Machine-learning estimates, not calculations

ML-r²SCAN+rVV10 predicts that an AlGaN2(100) [wurtzite (11-20)]/TeO3(01-12) junction has a work of separation of 3.5 J/m².